Machine-learning estimates, not calculations

[surrogate r²SCAN+rVV10] Co2FeAl(110) grown on TiO(201): work of interfacial separation = 3.07 J m-2
[surrogate r²SCAN+rVV10] Pm-3m FeNi3(110) on P63/mmc Ti(0001): work of interfacial separation = 5.38 J m-2
[surrogate r²SCAN+rVV10] Co(0001)–Ti2N(101) (anti-rutile structure) interface (remark: this method has passed no lab check, and failed one on pairs that react): work of separation (WoS) = 3.31 J m-2
[surrogate r²SCAN+rVV10] WS2(0001) grown on AlInAs2(112) [zincblende (110)]: work of interfacial separation = 0.23 J m-2
[surrogate r²SCAN+rVV10] Fd-3m C(111) on F-43m SiC(110): work of interfacial separation = 5.83 J m-2
[surrogate r²SCAN+rVV10] Ni3C(10-14) grown on Rh(100): work of interfacial separation = 4.37 J m-2
[surrogate r²SCAN+rVV10] Pm-3m TiTc(100) on Cmcm ZrSi(010): work of interfacial separation = 4.61 J m-2
[surrogate r²SCAN+rVV10] Pnma FeB(001) on P-6m2 WC(10-11): work of interfacial separation = 4.01 J m-2
[surrogate r²SCAN+rVV10] Co2MnAl(111) grown on BiPO4(0001) (remark: this method failed a lab check: work of separation): work of interfacial separation = 2.05 J m-2
[surrogate r²SCAN+rVV10] SrHfO3(010) grown on cubic GeTe(100): work of interfacial separation = 0.99 J m-2
[surrogate r²SCAN+rVV10] I-42m Cu2CdGeSe4(001) on R-3m CuGaO2(01-12): work of interfacial separation = 0.59 J m-2
[surrogate r²SCAN+rVV10] Cmcm CaAg(111) on P63/mmc AgAlO2(10-10) (remark: this method failed a lab check: work of separation): work of interfacial separation = 1.69 J m-2
[surrogate r²SCAN+rVV10] Fe3Si(100) grown on BaCu4S3(010) (remark: this method failed a lab check: work of separation): work of interfacial separation = 1.67 J m-2
[surrogate r²SCAN+rVV10] Cu3Au(110) grown on hexagonal GaN(11-20) (remark: this method failed a lab check: work of separation): work of interfacial separation = 1.8 J m-2
[surrogate r²SCAN+rVV10] VN(100) grown on SrS(100) (remark: this method failed a lab check: work of separation): work of interfacial separation = 0.67 J m-2
[surrogate r²SCAN+rVV10] Li2O(111) grown on SiC(111)B (F-43m): work of interfacial separation = 2.2 J m-2
[surrogate r²SCAN+rVV10] I4/mmm Mn2Au(001) on P-3m1 La2O3(0001) (remark: this method failed a lab check: work of separation): work of interfacial separation = 1.53 J m-2
[surrogate r²SCAN+rVV10] Mo2GaC(10-10) grown on Mg2Si(110) (remark: this method failed a lab check: work of separation): work of interfacial separation = 1.82 J m-2
[surrogate r²SCAN+rVV10] Cu(111)–IrO2(100) (rutile structure) interface (remark: this method has passed no lab check, and failed one on pairs that react): work of separation (WoS) = 2.59 J m-2
[surrogate r²SCAN+rVV10] Sn(100)–GeO2(100) (rutile structure) interface (remark: this method failed a lab check: a work of adhesion's change between two substrates): work of separation (WoS) = 0.44 J m-2
[surrogate r²SCAN+rVV10] In(101)–Sn-terminated Ti2SnC(0001) (211 MAX structure) interface (remark: this method has passed no lab check, and failed one on pairs that react): work of separation (WoS) = 1.36 J m-2
[surrogate r²SCAN+rVV10] LiZn(100) grown on Mo3Ge(100): work of interfacial separation = 2.82 J m-2
[surrogate r²SCAN+rVV10] VRh3(111) grown on PtTe2(0001): work of interfacial separation = 2.1 J m-2
[surrogate r²SCAN+rVV10] Ba3P2O8(01-15) grown on HfSiO4(101): work of interfacial separation = 1.76 J m-2